Estimates, from a fitted model

Columns: ML-estimated band gap [electron volts]; ML-estimated Debye temperature [K]; ML-estimated bulk modulus [GPa]; ML-estimated formation enthalpy [eV/at.]
SbAg3S4 | 1.47 180 41.0 -0.17
Na2Cs2Cl2O7 | 6.94 241 23.2 -1.14
SmLi0.04Na0.96S2 | 3.41 295 44.8 -2.06
Pb0.25Sr0.75Se | 1.76 221 47.2 -1.81
SrTa2AsSe10 | 1.27 174 27.4 -0.74
CrCl5.25Br0.75 | 1.58 153 9.7 -0.71
Sr1.7Ba0.3ScSbO6 | 3.85 527 157 -3.06
Li2MgGe3S8 | 3.01 307 37.2 -0.88
Ba0.2Fe1.79Sn0.8Se3 | 0.50 203 35.5 -0.52
RbDySe2 | 3.05 220 39.8 -1.97
Ba2.98Sr0.02Tm4O9 | 5.25 352 114 -3.61
Nd2MoO6 | 3.36 367 108 -3.09
CsSnAs | 0.63 168 24.9 -0.47
LiBiMoO5 (P21/c) | 3.16 293 44.2 -1.89
Cu2NiGeSe4 | 1.12 251 66 -0.31
YSnAsSe | 0.36 242 54 -1.15
Na2BS3 | 3.39 267 22.5 -0.98
Cs0.95Rb0.05SnCl3 | 2.79 169 21.6 -1.62
InP0.83Sb0.17 | 0.95 272 64 -0.30
Ta0.5Hf0.5N0.7O1.3 | 2.34 444 231 -2.73
LiTl3S2 | 1.38 129 19.4 -0.58
RbCs3SnO4 | 3.49 170 30.7 -1.76
Li0.92Rb0.08YF4 | 10.87 414 77 -4.06
SrO3Br4 | 2.96 176 25.6 -0.90